Surrogate-model predictions

{"formula": "film of NaCl(100) [Fm-3m] on Rb2Se3(110) [Cmc21]", "xc": "surrogate r²SCAN+rVV10", "separation work [J/m²]": 0.2}
{"formula": "P63/mmc Os(10-11) on Fm-3m ThN(110)", "xc": "surrogate r²SCAN+rVV10", "separation work [J/m²]": 3.26}
{"formula": "film of NbIr3(100) [Pm-3m] on Ti2GaC(0001) [P63/mmc]", "xc": "surrogate r²SCAN+rVV10", "separation work [J/m²]": 6.49}
{"formula": "film of MgAg(100) [Pm-3m] on Ni3C(10-14) [R-3c]", "xc": "surrogate r²SCAN+rVV10", "separation work [J/m²]": 3.14}
{"formula": "film of Nb2GaC(10-10) [P63/mmc] on Na3OCl(110) [Pm-3m]", "xc": "surrogate r²SCAN+rVV10", "remark": "this method failed a lab check: work of separation", "separation work [J/m²]": 0.7}
{"formula": "film of KInTe2(110) [I4/mcm] on BAs(110) [F-43m]", "xc": "surrogate r²SCAN+rVV10", "separation work [J/m²]": 0.63}
{"formula": "film of TiTc(100) [Pm-3m] on DyH2(111) [Fm-3m]", "xc": "surrogate r²SCAN+rVV10", "separation work [J/m²]": 2.7}
{"formula": "Pnma TiB(210) on P6/mmm AlB2(10-11)", "xc": "surrogate r²SCAN+rVV10", "separation work [J/m²]": 3.66}
{"formula": "Pm-3m PrHg(110) on I-42d CuAlS2(101)", "xc": "surrogate r²SCAN+rVV10", "remark": "this method failed a lab check: work of separation", "separation work [J/m²]": 1.57}
{"formula": "film of Co3O4(100) [Fd-3m] on Ca3WO6(001) [P21/c]", "xc": "surrogate r²SCAN+rVV10", "separation work [J/m²]": 2.83}
{"formula": "film of Sc3InN(110) [Pm-3m] on Ta5Ge3(110) [I4/mcm]", "xc": "surrogate r²SCAN+rVV10", "separation work [J/m²]": 2.73}
{"formula": "film of ScSe(100) [Fm-3m] on Ti5Al2C3(0001) [R-3m]", "xc": "surrogate r²SCAN+rVV10", "separation work [J/m²]": 2.46}
{"formula": "film of PtCoO2(0001) [R-3m] on Hf2Ge(101) [I4/mcm]", "xc": "surrogate r²SCAN+rVV10", "separation work [J/m²]": 5.75}
{"formula": "film of Cu3Sn(001) [Pmmn] on ZnCN2(110) [I-42d]", "xc": "surrogate r²SCAN+rVV10", "remark": "this method failed a lab check: work of separation", "separation work [J/m²]": 0.56}
{"formula": "film of TaB2(0001) [P6/mmm] on Na2Se(111) [Fm-3m]", "xc": "surrogate r²SCAN+rVV10", "remark": "this method failed a lab check: work of separation", "separation work [J/m²]": 0.62}
{"formula": "Cmce Ga(001) on Pnma CuSbS2(001)", "xc": "surrogate r²SCAN+rVV10", "remark": "this method failed a lab check: work of separation", "separation work [J/m²]": 0.57}
{"formula": "film of TaN(100) [Fm-3m] on RbN3(001) [I4/mcm]", "xc": "surrogate r²SCAN+rVV10", "remark": "this method failed a lab check: work of separation", "separation work [J/m²]": 0.91}
{"formula": "film of Bi3Se4(0001) [R-3m] on BaNbO3(111) [Pm-3m]", "xc": "surrogate r²SCAN+rVV10", "separation work [J/m²]": 2.02}
{"formula": "Fdd2 Au2O3(110) on Im-3 IrP3(100)", "xc": "surrogate r²SCAN+rVV10", "separation work [J/m²]": 4.71}
{"formula": "film of MoO2(100) [P42/mnm] on TiRu(110) [Pm-3m]", "xc": "surrogate r²SCAN+rVV10", "separation work [J/m²]": 3.08}
{"formula": "film of LaMg3(100) [Fm-3m] on Mo3Ge(100) [Pm-3n]", "xc": "surrogate r²SCAN+rVV10", "separation work [J/m²]": 2.72}
{"formula": "P4/mmm CoPt(001) on P6222 NbGe2(10-11)", "xc": "surrogate r²SCAN+rVV10", "separation work [J/m²]": 3.87}
{"formula": "film of Au(110) [Fm-3m] on SrTl(100) [Pm-3m]", "xc": "surrogate r²SCAN+rVV10", "separation work [J/m²]": 2.68}
{"formula": "F-43m GaP(110) on P-3m1 SrMg2As2(0001)", "xc": "surrogate r²SCAN+rVV10", "separation work [J/m²]": 0.8}
{"formula": "R-3m Ba3As2O8(0001) on P63/mmc BN(0001)", "xc": "surrogate r²SCAN+rVV10", "separation work [J/m²]": 0.37}
{"formula": "film of TiSi(110) [Pnma] on Pd16S7(110) [I-43m]", "xc": "surrogate r²SCAN+rVV10", "separation work [J/m²]": 3.43}
{"formula": "film of ScAl3(100) [Pm-3m] on NbRu(101) [P4/mmm]", "xc": "surrogate r²SCAN+rVV10", "separation work [J/m²]": 3.84}
{"formula": "Sr(001)–LaAlO3(11−20) interface", "xc": "surrogate r²SCAN+rVV10", "remark": "this method failed a lab check: a work of adhesion's change between two substrates", "ideal work of separation (W_sep) [J/m²]": 0.92}
{"formula": "film of LaFeO3(100) [Pnma] on Bi2Al4O9(010) [Pbam]", "xc": "surrogate r²SCAN+rVV10", "separation work [J/m²]": 0.68}
{"formula": "film of Nb3Ge(100) [Pm-3n] on ScB12(100) [Fm-3m]", "xc": "surrogate r²SCAN+rVV10", "separation work [J/m²]": 5.24}
{"formula": "film of AuSn(10-10) [P63/mmc] on HfTe3(001) [P21/m]", "xc": "surrogate r²SCAN+rVV10", "separation work [J/m²]": 0.59}
{"formula": "film of NiB(110) [Cmcm] on PbS(100) [Fm-3m]", "xc": "surrogate r²SCAN+rVV10", "remark": "this method failed a lab check: work of separation", "separation work [J/m²]": 1.43}